Ga₂FeMo₇Se₁₈ (P6₃/mmc, #194) was studied in ML-DFT (r2SCAN), where its electronic part of the relative permittivity at the r²SCAN level equals 13.7.